Q: What does ML-DFT-r2SCAN give for Ce3AlGa2 (Cmmm)?
A: The heat of formation is -0.50 eV/atom.

Q: What does ML-r2SCAN+rVV10 give for Sr2(Ge2HO4)2(Ge2O4)·2H2O (P21/c)?
A: The conduction-band effective mass is 1.92 m₀.

Task: estimate the ML-r2SCAN+rVV10 result for a film of MgAu(111) [Pm-3m] on YRh2(110) [Fd-3m] (remark: this method failed a lab check).
Answer: separation work 3.05 J/m^2

Task: estimate the ML-DFT-r2SCAN result for a neutral vacant magnesium site (Va_{Mg}) in Mg5Sn2 (Ibam) (Mg-rich conditions).
Answer: ΔE_f 0.11 eV